Machine-learning estimates, not calculations

Task: estimate the ML-predicted HSE06 hybrid DFT result for a silver–tantalum defect pair (AgZr–TaZr) in hafnium zirconate (Pc) (chemically ordered alloy).
Answer: binding energy Eb for EF at midgap (energy cost of separating the pair) 0.64 eV

Q: What does ML-predicted HSE06 hybrid DFT give for Y on Ga's site next to a vacancy of In in InGaZnO4 (P2/m) (an ordered alloy)?
A: The binding energy Eb for EF at the CBM (energy cost of separating the pair) is 0.29 eV.

Task: estimate the ML-predicted HSE06 hybrid DFT result for a lithium–vacancy defect pair (LiSi–VN) in sinoite (disilicon dinitride oxide).
Answer: binding energy Eb for Li_Si′′′ + V_N× ⇌ (Li_Si-V_N)′′′ (energy cost of separating the pair) 1.48 eV

Task: estimate the ML-estimated HSE06 hybrid DFT result for a carbon–copper defect pair (C_O–Cuᵢ) in hexagonal lanthanum(III) oxide.
Answer: binding energy Eb for neutral defects (energy cost of separating the pair) 2.79 eV